According to ML-r2SCAN meta-GGA, barium metaphosphate (#162) (at 300 K) has a κL (isotopically pure) of 10.0 W/m-K.
According to an ML model of a dielectric-dependent hybrid + spin-orbit coupling, the junction between LaAl0.25Y0.75O3 and LaScO3, pseudomorphic on KTaO3(001) (remark: this method failed a lab check) has a conduction band discontinuity ΔEc (positive if higher in LaScO3) of -0.52 eV.
According to ML-HSE06 on a learned potential's paths, Se migration by the vacancy mechanism in LaScAl6Se12 (Cmcm) (charge: -2, path: the easiest) has an Em of 1.22 eV.
At the ML-HSE06, on the structure from r²SCAN+U level, ZnSc2(PO4)2(OH)2 (#14) shows an optical dielectric constant ε∞ calculated with HSE06 of 2.97.
According to ML-r2SCAN meta-GGA, Sc3Ga7Al2 intermetallic (#166) has a predicted energy band gap of 0.00 eV.
At the ML-r2SCAN meta-GGA level, the a-ZrO2–crystalline MoVC2 interface (remark: a learned potential made the glass; this method failed a lab check) shows an EWF of 4.30 eV.
At the ML-r²SCAN with HSE06 band edges level, Nb3Os on Si(111) (remark: this method failed a lab check) shows an electron barrier height of 0.38 eV.
At the ML-r²SCAN with HSE06's shift level, a-SbTeS (atomic ratio Sb:Te:S = 25:64:11) (remark: a learned potential made the glass; this method failed a lab check) shows a predicted optical band gap (Tauc) of 0.59 eV.